Machine-learning estimates for real and hypothetical materials (not first-principles results).

Na<sub>3</sub>Mg<sub>2</sub>Nb<sub>3</sub>ZnO<sub>12</sub> in P4<sub>3</sub>22
functional: ML-r²SCAN
rigidity modulus: 61 GPa

Ra<sub>4</sub>SrMg<sub>13</sub>Te<sub>17</sub>Ru<sub>2</sub>O<sub>6</sub> in P4/m
functional: ML-r²SCAN
rigidity modulus: 21.2 GPa

Sr<sub>2</sub>SiTe<sub>2</sub>S<sub>2</sub> in P2<sub>1</sub>/m
functional: ML-r2SCAN+rVV10
rigidity modulus: 19.0 GPa

YLaMg<sub>10</sub> in Pmmm
functional: ML-r²SCAN
rigidity modulus: 26.5 GPa

Cd2Al2O5 in Ima2
functional: ML-r²SCAN
rigidity modulus: 61 GPa

TiV<sub>4</sub>SnO<sub>14</sub> in Cm
functional: ML-r²SCAN
rigidity modulus: 35.3 GPa

ZrCuSiP in P4/nmm
functional: ML-r²SCAN
rigidity modulus: 93 GPa

Fe<sub>3</sub>RuGa<sub>4</sub> in I4/mmm
functional: ML-r²SCAN
rigidity modulus: 66 GPa

Hf2VZn6 in P6/mmm
functional: ML-r²SCAN
rigidity modulus: 79 GPa

Si<sub>7</sub>Sn<sub>9</sub> in I4/mmm
functional: ML-r²SCAN
rigidity modulus: 34.5 GPa

SnNb<sub>2</sub>S<sub>6</sub> in Cc
functional: ML-r2SCAN+rVV10
rigidity modulus: 20.7 GPa

Hf<sub>3</sub>Ir<sub>8</sub>Ge in P-62m
functional: ML-r²SCAN
rigidity modulus: 122 GPa